These calculated values have been blurred a little, so none is exact

We ran approximate HSE06 on the Zr-vacancy pair (Zr_Hf–V_O) in monoclinic HfO2 and found that its pair binding energy for Fermi level at the host's own trapped hole's level (positive if bound) is 0.07 eV.